# Learned estimates of DFT results (not calculations)

Crystal & Symmetry & Case & Method & Remark & Result \\
\hline
Fd-3m LaRu2(110) on P63/mcm Hf5Ge3(10-10) & - & - & ML-r2SCAN+rVV10 & this method failed a lab check & work of separation W_sep 4.37 J/m2 \\
K8Ni2Pd & I-4 & - & ML-DFT (r2SCAN) & - & predicted electronic band gap 0.00 eV \\
42.9Nb2O5·57.1TiO2 glass & - & - & ML-r2SCAN with HSE06's shift & a learned potential made the glass; this method failed a lab check & predicted Tauc bandgap Eg 4.09 eV \\
trigonal BaMg2P2(10-11) grown on monoclinic SrBiO3(010) & - & - & ML-r2SCAN+rVV10 with HSE06 band edges & - & ΔEv (film relative to the substrate) 0.37 eV \\
Co3Fe (101) surface & Immm, no. 71 & - & ML-DFT (PBEsol) & - & vacuum work function 4.68 eV \\
Zr5Ti2Sn5O16 & P1 & - & ML-r2SCAN+U & - & effective mass (holes) 3.5 m_e \\
amorphous Fe49Co24B21C6 & - & - & ML-DFT (r2SCAN) & a learned potential made the glass & formation energy per atom (E_form) 0.06 eV atom⁻¹ \\
HgTeSe (100) surface & P213, no. 198 & - & ML-r2SCAN+rVV10 & - & ionization energy 4.97 eV \\
BeMgTe2As2 & P63/m, no. 176 & - & ML-DFT (r2SCAN) & without LO-TO splitting & highest-frequency Γ mode without LO–TO splitting 523 cm-1 \\
PtTl2I2BrCl3 & R3m, no. 160 & - & ML-r2SCAN+rVV10 & - & electron effective mass m* 0.53 m_e \\
Ni3PO4 (01-12) surface & P-3m1, no. 164 & from the bulk band edges & ML-hybrid DFT (HSE06) & - & ionization energy 5.27 eV \\
SnPd14Mn (110) surface & P4/mmm, no. 123 & - & ML-DFT (r2SCAN) & - & surface energy per unit area 1.66 J/m2 \\